At the ML-r²SCAN+U shifted to the HSE06 gap level, triclinic Ba$_{4}$Sr$_{2}$Ni$_{3}$F$_{24}$ in P$\bar{1}$ shows a Δn at 589 nm of 0.05.